Machine-learning estimates, not calculations

{"compound": "P63mc AlN(10-10) on Cmce KO(110)", "method": "estimated r²SCAN+rVV10", "work of separation [J/m²]": 1.66}
{"compound": "tetragonal titanium aluminide (001) on top of rhombohedral KNdS2(0001)", "method": "estimated r²SCAN+rVV10", "remark": "this method failed a lab check: work of separation", "work of separation [J/m²]": 0.49}
{"compound": "cubic niobium(110) on top of cubic indium monotelluride (111)", "method": "estimated r²SCAN+rVV10", "work of separation [J/m²]": 2.32}
{"compound": "cubic vanadium dihydride (111) on top of cubic potassium bromide (110)", "method": "estimated r²SCAN+rVV10", "remark": "this method failed a lab check: work of separation", "work of separation [J/m²]": 0.25}
{"compound": "Fm-3m Pd(110) on F-43m HoAuSn(110)", "method": "estimated r²SCAN+rVV10", "remark": "this method failed a lab check: work of separation", "work of separation [J/m²]": 3.82}
{"compound": "orthorhombic dinickel silicide (001) on top of tetragonal CaZnF4(001)", "method": "estimated r²SCAN+rVV10", "remark": "this method failed a lab check: work of separation", "work of separation [J/m²]": 0.64}
{"compound": "I4/mmm TiGa3(112) on Pbcn BiVO4(010)", "method": "estimated r²SCAN+rVV10", "remark": "this method failed a lab check: work of separation", "work of separation [J/m²]": 1.34}
{"compound": "tetragonal trinickel phosphide (110) on top of tetragonal Gd2BiO2(103)", "method": "estimated r²SCAN+rVV10", "work of separation [J/m²]": 1.49}
{"compound": "Pnma Pt2Ge3(201) on P63/mmc Ho(10-10)", "method": "estimated r²SCAN+rVV10", "work of separation [J/m²]": 3.38}
{"compound": "trigonal ditantalum nitride (11-2-1) on top of tetragonal protactinium(110)", "method": "estimated r²SCAN+rVV10", "work of separation [J/m²]": 4.23}
{"compound": "cubic calcium telluride (100) on top of orthorhombic cesium peroxide (010)", "method": "estimated r²SCAN+rVV10", "work of separation [J/m²]": 0.55}
{"compound": "cubic LaMg3(100) on top of cubic SiGe(110)", "method": "estimated r²SCAN+rVV10", "remark": "this method failed a lab check: work of separation", "work of separation [J/m²]": 2.27}
{"compound": "R-3m Tl2O(0001) on C2/m MgV2O6(001)", "method": "estimated r²SCAN+rVV10", "work of separation [J/m²]": 0.29}
{"compound": "cubic YNi2(111) on top of tetragonal PdHg(101)", "method": "estimated r²SCAN+rVV10", "work of separation [J/m²]": 2.76}
{"compound": "rhombohedral AgScO2(01-12) on top of rhombohedral RbTmS2(10-11)", "method": "estimated r²SCAN+rVV10", "work of separation [J/m²]": 0.69}
{"compound": "cubic K3OI(100) on top of trigonal erbium oxyselenide (01-11)", "method": "estimated r²SCAN+rVV10", "work of separation [J/m²]": 0.72}
{"compound": "P4/nmm TaMoN(001) on I41/amd Mo2N(101)", "method": "estimated r²SCAN+rVV10", "work of separation [J/m²]": 3.18}
{"compound": "tetragonal Hf3Ge(100) on top of tetragonal CZTS(100)", "method": "estimated r²SCAN+rVV10", "remark": "this method failed a lab check: work of separation", "work of separation [J/m²]": 3.44}
{"compound": "orthorhombic scandium monogermanide (010) on top of hexagonal niobium disilicide (0001)", "method": "estimated r²SCAN+rVV10", "work of separation [J/m²]": 2.79}
{"compound": "orthorhombic LaRh(010) on top of cubic barium stannate (100)", "method": "estimated r²SCAN+rVV10", "remark": "this method failed a lab check: work of separation", "work of separation [J/m²]": 3.44}
{"compound": "orthorhombic Hf3AlN(021) on top of orthorhombic tin monosulfide (100)", "method": "estimated r²SCAN+rVV10", "remark": "this method failed a lab check: work of separation", "work of separation [J/m²]": 2.13}
{"compound": "CuPd(110) on zirconium monosilicide (111)", "method": "estimated r²SCAN+rVV10", "remark": "this method has passed no lab check, and failed one on pairs that react", "work of separation [J/m²]": 3.45}
{"compound": "hexagonal Pt2Ge(10-10) on top of hexagonal Nb3Se4(10-10)", "method": "estimated r²SCAN+rVV10", "work of separation [J/m²]": 1.7}
{"compound": "Pm-3m LuPd(110) on Pm-3m KMgH3(110)", "method": "estimated r²SCAN+rVV10", "remark": "this method failed a lab check: work of separation", "work of separation [J/m²]": 1.24}
{"compound": "Ca(111) on Zr-ended ZrB2(0001) (aluminium diboride structure)", "method": "estimated r²SCAN+rVV10", "remark": "this method has passed no lab check, and failed one on pairs that react", "work of separation [J/m²]": 2.17}
{"compound": "cubic lead(111) on top of cubic LaMg3(110)", "method": "estimated r²SCAN+rVV10", "work of separation [J/m²]": 1.49}
{"compound": "orthorhombic iridium monosilicide (011) on top of hexagonal cadmium sulfide (11-20)", "method": "estimated r²SCAN+rVV10", "remark": "this method failed a lab check: work of separation", "work of separation [J/m²]": 1.24}
{"compound": "hexagonal nickel arsenide (10-10) on top of tetragonal zirconia(001)", "method": "estimated r²SCAN+rVV10", "remark": "this method failed a lab check: work of separation", "work of separation [J/m²]": 0.37}
{"compound": "vanadium(110) on strontium molybdate (112)", "method": "estimated r²SCAN+rVV10", "remark": "this method failed a lab check: a work of adhesion's change between two substrates", "work of separation [J/m²]": 2.24}
{"compound": "orthorhombic Hf3AlN(001) on top of rhombohedral CaPdF6(01-12)", "method": "estimated r²SCAN+rVV10", "remark": "this method failed a lab check: work of separation", "work of separation [J/m²]": 6.82}
{"compound": "monoclinic molybdenum ditelluride (001) on top of cubic LaNi2(100)", "method": "estimated r²SCAN+rVV10", "work of separation [J/m²]": 1.43}
{"compound": "cubic MgPd(110) on top of orthorhombic Pt2Ge3(100)", "method": "estimated r²SCAN+rVV10", "work of separation [J/m²]": 2.34}